A fitted model's guesses for possibly hypothetical materials (not calculations).

ML-r²SCAN run on Sr3Pd2 (P321) finished: vibrational free energy at 50 K = 14.4 meV/atom
ML-r2SCAN+rVV10 run on Mg2SrP2 (#164) finished: vibrational free energy at 50 K = 40.6 meV/atom
ML-r2SCAN+U run on MnHf2TaO8 (C2/m) finished: vibrational free energy at 50 K = 66.5 meV/atom
ML-r2SCAN+U run on Ru9MoO25 (#5) finished: vibrational free energy at 50 K = 73.3 meV/atom
ML-r²SCAN run on AgCu7Ge8O8N8 (#8) finished: vibrational free energy at 50 K = 69.6 meV/atom
ML-r2SCAN+rVV10 run on C10H6Cl6O2Hg (#117) finished: vibrational free energy at 50 K = 153.8 meV/atom
ML-r²SCAN run on CsSr2BiO5 (#71) finished: vibrational free energy at 50 K = 46.1 meV/atom
ML-r²SCAN run on TcP (I41md) finished: vibrational free energy at 50 K = 51.0 meV/atom
ML-r2SCAN+rVV10 run on NaDyTe2 (#166) finished: vibrational free energy at 50 K = 18.2 meV/atom
ML-r²SCAN run on BaTa7Fe2BiAs2 (#139) finished: vibrational free energy at 50 K = 25.6 meV/atom
ML-r²SCAN run on YNiBi (#216) finished: vibrational free energy at 50 K = 24.0 meV/atom
ML-r2SCAN+rVV10 run on Mn2PtSe6 (#12) finished: vibrational free energy at 50 K = 30.3 meV/atom
ML-r²SCAN run on Ac4Sc2Pb3Se8S4 (#76) finished: vibrational free energy at 50 K = 22.5 meV/atom
ML-r2SCAN+U run on La2CoInO6 (Cmc21) finished: vibrational free energy at 50 K = 55.0 meV/atom
ML-r²SCAN run on Ca2ScGaS5 (Cmc21) finished: vibrational free energy at 50 K = 38.6 meV/atom
ML-r²SCAN run on NdB2O4(OH) (C2/m) finished: vibrational free energy at 50 K = 127.6 meV/atom
ML-r2SCAN+U run on Cu2GeO5 (#10) finished: vibrational free energy at 50 K = 74.1 meV/atom
ML-r2SCAN+U run on RbSr2Cr2F11 (#139) finished: vibrational free energy at 50 K = 48.7 meV/atom
ML-r²SCAN run on K2RbSb3H12O15 (#2) finished: vibrational free energy at 50 K = 152.7 meV/atom
ML-r²SCAN run on Cu2ZnGeSe4 (#2) finished: vibrational free energy at 50 K = 26.8 meV/atom
ML-r²SCAN run on Dy3BeCrS7 (#173) finished: vibrational free energy at 50 K = 42.4 meV/atom
ML-r2SCAN+rVV10 run on Ba2MnTeSe2 (#62) finished: vibrational free energy at 50 K = 19.2 meV/atom
ML-r2SCAN+rVV10 run on AuAlTe2 (#72) finished: vibrational free energy at 50 K = 23.9 meV/atom
ML-r2SCAN+U run on TiO(SeO3) (#15) finished: vibrational free energy at 50 K = 71.1 meV/atom
ML-r²SCAN run on CuAl3P2Se2 (P-4m2) finished: vibrational free energy at 50 K = 45.9 meV/atom
ML-r2SCAN+U run on InCr2AsO6 (R3) finished: vibrational free energy at 50 K = 71.8 meV/atom
ML-r²SCAN run on CaGa13Cu9Ni13 (#140) finished: vibrational free energy at 50 K = 31.6 meV/atom
ML-r²SCAN run on CrNi4Al (P6/mmm) finished: vibrational free energy at 50 K = 40.8 meV/atom
ML-r²SCAN run on Sr2RhO3F (#129) finished: vibrational free energy at 50 K = 49.8 meV/atom
ML-r2SCAN+U run on RaFeO3 (#11) finished: vibrational free energy at 50 K = 56.4 meV/atom
ML-r²SCAN run on Sr2PdO4 (Pbam) finished: vibrational free energy at 50 K = 56.8 meV/atom
ML-r²SCAN run on MgPt(InO3)2 (R-3) finished: vibrational free energy at 50 K = 67.2 meV/atom